Estimates, from a fitted model

Columns: ML-estimated bandgap [electron-volts]; ML-estimated highest Γ-point phonon frequency [cm-1]; ML-estimated formation enthalpy [eV/atom]
KInO0.2S1.8 is 2.93, 469, -1.2
CuTi0.952S0.952N0.952Br0.048 is 1.39, 667, -1.0
K3BO3 is 4.45, 1173, -2.2
Rb0.03Na0.97F (rubidium sodium fluoride) is 10.87, 269, -3.0
In5Mg4RbTe12 (indium magnesium rubidium telluride) is 1.61, 279, -0.70
Ga1.8Ag0.18S2.82 is 2.86, 413, -0.9
Li2SrGeTe4 is 1.16, 323, -0.9
Cd0.9Mg0.1Te (cadmium magnesium telluride) is 1.71, 232, -0.56
Cd0.1Pb0.9WO4 is 3.93, 917, -1.9
HgSe0.15Te0.85Br is 1.87, 233, -0.38
InSb0.62As0.38 is 0.11, 211, -0.19
TlPb0.54Zn0.46I3 (thallium lead zinc iodide) is 2.41, 153, -0.67
CsAuBr4 (cesium gold bromide) [C2/c] is 1.88, 255, -0.9
Ca3Si0.4Ge0.6O is 0.81, 402, -1.7
Rb0.3Na0.7EuS2O8 is 2.87, 1193, -2.2
NbPO is 1.05, 599, -1.7
Mg0.1Eu0.9Zn2As2 (magnesium europium zinc arsenide) is 1.09, 229, -0.78
KCaN is 1.49, 431, -0.49
CsTbSe2 (cesium terbium selenide) is 2.93, 179, -2.0
NaAlAs2Se6 is 1.92, 380, -0.54
NaTaSe2 (sodium tantalum selenide) [P-6m2] is 1.03, 282, -1.1
KH3S2O6 is 6.60, 2247, -1.3
RbAg3O2 (rubidium silver oxide) is 1.78, 518, -0.52
Cu3As0.7Sb0.3S4 is 1.16, 365, -0.25
Zn0.92Cu0.08O (zinc copper oxide) is 2.98, 591, -1.7
SrIn2SiS6 is 2.98, 543, -1.2
SnCl1.9F0.1 is 3.89, 297, -1.2
Al2NiS4 (aluminum nickel sulfide) [P-3m1] is 1.60, 527, -1.1
Tl2.75Rb0.25NbSe4 (thallium rubidium niobium selenide) is 1.73, 291, -0.64
CrPSe4 is 0.99, 486, -0.40
Cd0.4Zn0.6Ag2P2S6 is 2.57, 591, -0.41
K4BiAs3Se7 is 1.15, 270, -0.69